- CaAu3Ga4 [P4/mmm], (211) surface: ML-RPBE RPBE adsorption energy of CO -0.3 eV
- SrZnSi2P4 [I-4]: ML-r²SCAN+rVV10 bulk modulus B 70 GPa
- Cr(TaO)2(PO4)2 [P21/c]: ML-r²SCAN+U hole effective mass mh* 17 m_0
- Co0.66Fe0.24Ta0.1 amorphous alloy: ML-r²SCAN (remark: a learned potential made the glass) density (d) 9.9 g/cc
- amorphous silicon yttrium scandium oxynitride (Y/(Si+Y+Sc) = 0.09, Sc/(Si+Y+Sc) = 0.03, N/(N+O) = 0.38): an ML model of a learned potential mass per unit volume 2.9 g/cc
- SnRhDy [Pnma], (210) slab: ML-RPBE RPBE adsorption energy of H -0.5 eV
- GaBeAsSe [R3m]: ML-r²SCAN+rVV10 εs 10
- Ni alloyed with As (T = 600 K): ML-r²SCAN free energy of solute segregation to grain boundaries -0.6 eV
- monazite-type TbPO4: ML-DD-r²SCANH with spin-orbit coupling (remark: 4f levels left out) estimated band-gap energy 9.5 eV
- PtRh2V8Zn [R3m], (01-15) surface: ML-r²SCAN specific surface energy 2.7 J/m²
- RaGe [Cmcm], (010) slab: ML-r²SCAN E_vac − EF 1.7 eV
- gold(001) deposited on magnesium fluoride (110): ML-r²SCAN+rVV10 with HSE06 band edges barrier height ΦBn 3.4 eV
- PbHf0.75Sn0.25O3/YSc0.5Lu0.5O3 interface, (001) orientation, at the in-plane lattice constant of Ba0.5Pb0.5SnO3: an ML model of a dielectric-dependent hybrid + SOC (remark: this method failed a lab check) VBO (first layer relative to the second layer) 0.3 eV
- ErAu2 on AlSb(110): ML-r²SCAN with HSE06 band edges (remark: this method failed a lab check; 4f levels left out) barrier height ΦBn 0.9 eV
- amorphous Pr0.7Ba0.3O0.82N0.35 on 4H-SiC: ML-r²SCAN with hybrid band edges (remark: a learned potential made the glass; this method failed a lab check; 4f levels left out) conduction band offset (CBO, barrier for electrons) -0.7 eV
- PdK3H5 [P4/mbm]: ML-r²SCAN εs 8
- Al(111) on SnO2(100) (rutile structure): ML-r²SCAN+rVV10 with HSE06 band edges barrier height ΦBn -0.6 eV
- CoHf4Te7Se [P-6m2]: ML-PBEsol electron-phonon resistivity at 300 K 133 μΩ·cm
- AgTmO2 [P2_12_12_1], vacant Ag site (Va_Ag), in the growth regime where the defect forms most readily: ML-r²SCAN with HSE06 band edges (remark: further charges may be stable) midgap formation energy 0.3 eV
- Au5Li3S4 [Ccc2], (100) slab: ML-r²SCAN ionization energy 5.2 eV
- crystalline Au3Ti on a zirconia substrate: ML-r²SCAN (remark: a learned potential made the glass; this method failed a lab check) effective metal work function 4.1 eV
- lanthanum monosulfide contact on AlGaAs2(001): ML-r²SCAN interfacial energy per unit area (γ_int) 0.4 J/m²
- crystalline niobium nitride on a silica substrate: ML-r²SCAN (remark: a learned potential made the glass) unrelaxed Wad 1.1 J/m²
- gallium nitride/Hf0.8Ti0.2Te1.71N0.19 interface: ML-r²SCAN with hybrid band edges (remark: a learned potential made the glass; this method failed a lab check) conduction band offset (CBO, barrier for electrons) 0.9 eV
- La2BaTe4 [I-42d]: ML-r²SCAN+rVV10 conduction-band effective mass 0.6 m_0
- zirconium monogermanide contact on germanium(001): ML-r²SCAN interfacial energy per unit area (γ_int) 1.2 J/m²
- Au12Fe2Ga2AlZrBa4 [P4mm]: ML-r²SCAN intraband plasma frequency 3.1 eV
- Ga2Al3Si4P2C4N3 [P3m1]: ML-r²SCAN+rVV10 estimated band-gap energy 1.0 eV
- Pt8CdBa15O24 [Pm], (101) slab: ML-r²SCAN+U ionization energy 2.6 eV
- a-La0.51Ta0.24Hf0.21Al0.04O1.85: ML-r²SCAN+rVV10 (remark: a learned potential made the glass) energy of formation ΔEf -3.6 eV per atom
- NaPd2Ta2O8 [C2/m], (12-1) surface: ML-r²SCAN E_vac − EF 5.9 eV
- ZnAuF3 [P31m], (10-11) surface, from the bulk band edges: ML-HSE06 ionization energy 7.7 eV